Within ML-DFT (r2SCAN), CuFeW2O8 (C2/c) is found to have a mean longitudinal polar phonon of 59 meV.
Mg₃As₂O₈ (P1, No. 1) was studied in ML-DFT (r2SCAN), where its mean longitudinal polar phonon equals 71 meV.
Within ML-r²SCAN+rVV10 and r²SCAN, TaNa₃Se₄ (P-43m, No. 215) is found to have a mean longitudinal polar phonon of 25 meV.
Within ML-DFT (r2SCAN), Ti₃IrPb₄O₁₂ (P-62c, No. 190) is found to have a mean longitudinal polar phonon of 50 meV.
In₄B₆O₁₅ (R3, No. 146) was studied in ML-DFT (r2SCAN), where its mean longitudinal polar phonon equals 66 meV.
ZnY₂BaO₅ (Pnma, No. 62) was studied in ML-DFT (r2SCAN), where its mean longitudinal polar phonon equals 61 meV.
OsAg₂Cl₄F₂ (C2/m, No. 12) was studied in ML-DFT (r2SCAN), where its mean longitudinal polar phonon equals 22 meV.
Within ML-DFT (r2SCAN), K2SnO3 (P63/mcm) is found to have a mean longitudinal polar phonon of 57 meV.
Within ML-DFT (r2SCAN), KCu4AsS4 (P21) is found to have a mean longitudinal polar phonon of 24 meV.
Within ML-DFT (r2SCAN), Zn₂SrP₂ (P-3m1, No. 164) is found to have a mean longitudinal polar phonon of 38 meV.
Ga2SnGeF12 (R3m) was studied in ML-DFT (r2SCAN), where its mean longitudinal polar phonon equals 37 meV.
Al₄Te₃S (P2₁/c, No. 14) was studied in ML-DFT (r2SCAN), where its mean longitudinal polar phonon equals 39 meV.
Sr6PrAl(LaO3)6 (R-3) was studied in ML-DFT (r2SCAN), where its mean longitudinal polar phonon equals 58 meV.
double perovskite TaLa₂NaO₆ was studied in ML-DFT (r2SCAN), where its mean longitudinal polar phonon equals 64 meV.
Mg₃Sb₂As₄O₁₈ (P-31m, No. 162) was studied in ML-DFT (r2SCAN), where its mean longitudinal polar phonon equals 73 meV.
Y₃Ge₆N₁₁ (P4bm, No. 100) was studied in ML-DFT (r2SCAN), where its mean longitudinal polar phonon equals 56 meV.